Learned estimates of DFT results for possibly hypothetical materials.

Calculations on Cr1 Mg3 O36 V16 (space group No. 1) with ML-r²SCAN+U yield a mh* of 10.8 mₑ.
Calculations on Co1 O4 Tm2 (space group No. 62) with ML-r2SCAN yield a mh* of 11.1 mₑ.
With ML-r²SCAN+U, we obtain for Cu2 Ga4 O7 (space group No. 12) a mh* of 3.7 mₑ.
Calculations on B3 Ge4 O19 Rb3 V2 (space group No. 2) with ML-r2SCAN yield a mh* of 12.9 mₑ.
With ML-r2SCAN, we obtain for Hf3 Mn8 P48 Zr1 (space group No. 1) a mh* of 3.8 mₑ.
Calculations on Ac3 F30 Fr2 In3 Se2 (space group No. 225) with ML-r2SCAN yield a mh* of 20.1 mₑ.
Calculations on Ba1 Co1 Gd2 O5 (space group No. 71) with ML-r²SCAN+U yield a mh* of 4.0 mₑ.
With ML-r2SCAN, we obtain for Ba1 F6 Si1 (space group No. 225) a mh* of 9.0 mₑ.